Machine-learning estimates, not calculations

{"formula": "diamond-cubic Ge", "case": "Li in an interstitial position neighboring vanadium in an interstitial position", "xc": "ML-HSE", "remark": "shallow levels aren't counted", "trap depth E_c − E_t (2+/+) [eV]": 0.42}
{"formula": "4H-SiC", "sg": "P63mc, no. 186", "case": "Si-vacancy-assisted migration of Si-site In, 3+ charge state", "xc": "estimated r²SCAN", "migration barrier [eV]": 5.14}